{"formula": "film of cubic HoTl(110) on cubic RbF(100)", "xc": "ML-r²SCAN+rVV10 with HSE06 band edges", "remark": "this method failed a lab check; 4f levels left out", "electron injection barrier [eV]": 0.24}
{"formula": "film of cubic RuAl(100) on cubic AgCl(100)", "xc": "ML-r²SCAN+rVV10 with HSE06 band edges", "remark": "this method failed a lab check", "electron injection barrier [eV]": 0.62}
{"formula": "film of orthorhombic Ir3Si4(100) on tetragonal Ag2BaGeS4(110)", "xc": "ML-r²SCAN+rVV10 with HSE06 band edges", "remark": "this method failed a lab check", "electron injection barrier [eV]": 0.83}
{"formula": "film of trigonal Ag2F(01-11) on cubic ZnGa2O4(100), coincidence cell 2", "xc": "ML-r²SCAN+rVV10 with HSE06 band edges", "remark": "this method failed a lab check", "electron injection barrier [eV]": 1.27}
{"formula": "I4/mmm Pt2Si(100) on R-3 MgPdF6(01-12)", "xc": "ML-r²SCAN+rVV10 with HSE06 band edges", "remark": "this method failed a lab check", "electron injection barrier [eV]": 0.88}
{"formula": "Pnma Co2Si(100) on R-3c IrF3(0001)", "xc": "ML-r²SCAN+rVV10 with HSE06 band edges", "remark": "this method failed a lab check", "electron injection barrier [eV]": 2.07}
{"formula": "film of NaCl-type TbAs(100) on rhombohedral NaTlO2(10-14)", "xc": "ML-r²SCAN+rVV10 with HSE06 band edges", "remark": "this method failed a lab check; 4f levels left out", "electron injection barrier [eV]": -0.45}
{"formula": "film of monoclinic Ni3Sn4(001) on trigonal La2O3(01-11), coincidence cell 3", "xc": "ML-r²SCAN+rVV10 with HSE06 band edges", "remark": "this method failed a lab check", "electron injection barrier [eV]": 2.15}
{"formula": "film of rhombohedral LiPb(11-20) on bixbyite Dy2O3(110)", "xc": "ML-r²SCAN+rVV10 with HSE06 band edges", "remark": "this method failed a lab check; 4f levels left out", "electron injection barrier [eV]": 1.53}
{"formula": "Pm-3m TiTc(110) on I4/mmm Ba2ZrS4(001)", "xc": "ML-r²SCAN+rVV10 with HSE06 band edges", "remark": "this method failed a lab check", "electron injection barrier [eV]": -1.00}
{"formula": "film of orthorhombic Cu2SnTe3(010) on rhombohedral InGaZnO4(11-20)", "xc": "ML-r²SCAN+rVV10 with HSE06 band edges", "remark": "this method failed a lab check", "electron injection barrier [eV]": 0.38}
{"formula": "film of hexagonal Ta2GaC(0001) on cubic GaAs(111)A, coincidence cell 2", "xc": "ML-r²SCAN+rVV10 with HSE06 band edges", "remark": "this method failed a lab check", "electron injection barrier [eV]": 0.72}
{"formula": "Fd-3m Bi2Ir2O7(100) on Pmc21 AlInN2(010) [wurtzite (10-10)]", "xc": "ML-r²SCAN+rVV10 with HSE06 band edges", "remark": "this method failed a lab check", "electron injection barrier [eV]": 1.03}
{"formula": "film of hexagonal Mg(0001) on orthorhombic Sr3Sn2O7(100)", "xc": "ML-r²SCAN+rVV10 with HSE06 band edges", "remark": "this method failed a lab check", "electron injection barrier [eV]": -0.04}
{"formula": "film of cubic NiAl(110) on monoclinic Sc2Si2O7(110)", "xc": "ML-r²SCAN+rVV10 with HSE06 band edges", "remark": "this method failed a lab check", "electron injection barrier [eV]": 1.68}
{"formula": "film of cubic Ir(110) on α-Li3N(10-10)", "xc": "ML-r²SCAN+rVV10 with HSE06 band edges", "remark": "this method failed a lab check", "electron injection barrier [eV]": 0.29}
{"formula": "film of hexagonal Nb4AlC3(0001) on hexagonal BN(0001)", "xc": "ML-r²SCAN+rVV10 with HSE06 band edges", "remark": "this method failed a lab check", "electron injection barrier [eV]": 2.07}
{"formula": "P6/mmm YB2(10-10) on P63mc CdS(11-20)", "xc": "ML-r²SCAN+rVV10 with HSE06 band edges", "remark": "this method failed a lab check", "electron injection barrier [eV]": 0.08}
{"formula": "film of fcc Cu(111) on orthorhombic FeP2(010)", "xc": "ML-r²SCAN+rVV10 with HSE06 band edges", "remark": "this method failed a lab check", "electron injection barrier [eV]": 0.37}
{"formula": "film of hexagonal Zr(10-10) on rhombohedral Bi2Te2Se(0001)", "xc": "ML-r²SCAN+rVV10 with HSE06 band edges", "remark": "this method failed a lab check", "electron injection barrier [eV]": -0.49}
{"formula": "film of CrB-type NiB(111) on tetragonal Si3Ge(112) [diamond structure (110)]", "xc": "ML-r²SCAN+rVV10 with HSE06 band edges", "remark": "this method failed a lab check", "electron injection barrier [eV]": 0.41}
{"formula": "film of orthorhombic CrB(010) on trigonal Li2ZrF6(10-10)", "xc": "ML-r²SCAN+rVV10 with HSE06 band edges", "remark": "this method failed a lab check", "electron injection barrier [eV]": 1.70}
{"formula": "Im-3m V(110) on P-3m1 CaO2H2(0001)", "xc": "ML-r²SCAN+rVV10 with HSE06 band edges", "remark": "this method failed a lab check", "electron injection barrier [eV]": 1.53}
{"formula": "film of cubic ZrMo2(100) on rhombohedral InF3(01-12)", "xc": "ML-r²SCAN+rVV10 with HSE06 band edges", "remark": "this method failed a lab check", "electron injection barrier [eV]": 0.14}
{"formula": "I4/mmm MoSi2(101) on F-43m ScPdSb(110)", "xc": "ML-r²SCAN+rVV10 with HSE06 band edges", "remark": "this method failed a lab check", "electron injection barrier [eV]": 0.31}
{"formula": "film of fcc Cu(111) on rhombohedral NaRhO2(0001)", "xc": "ML-r²SCAN+rVV10 with HSE06 band edges", "remark": "this method failed a lab check", "electron injection barrier [eV]": 2.16}
{"formula": "film of trigonal Ta2C(0001) on tetragonal CdSnP2(110)", "xc": "ML-r²SCAN+rVV10 with HSE06 band edges", "remark": "this method failed a lab check", "electron injection barrier [eV]": 0.21}
{"formula": "film of hexagonal Tc(10-11) on chalcopyrite MgGeP2(110)", "xc": "ML-r²SCAN+rVV10 with HSE06 band edges", "remark": "this method failed a lab check", "electron injection barrier [eV]": 0.74}
{"formula": "P63/mmc Ti(10-10) on Pnma YScO3(110)", "xc": "ML-r²SCAN+rVV10 with HSE06 band edges", "remark": "this method failed a lab check", "electron injection barrier [eV]": 1.93}
{"formula": "Fd-3m YIr2(110) on P63mc GaN(11-20)", "xc": "ML-r²SCAN+rVV10 with HSE06 band edges", "remark": "this method failed a lab check", "electron injection barrier [eV]": 1.18}
{"formula": "film of L12 TmIn3(110) on orthorhombic AlGaN2(100) [wurtzite (11-20)]", "xc": "ML-r²SCAN+rVV10 with HSE06 band edges", "remark": "this method failed a lab check; 4f levels left out", "electron injection barrier [eV]": 1.82}
{"formula": "film of MgCu2-type YPt2(111) on rhombohedral NaBiO3(0001)", "xc": "ML-r²SCAN+rVV10 with HSE06 band edges", "remark": "this method failed a lab check", "electron injection barrier [eV]": -0.72}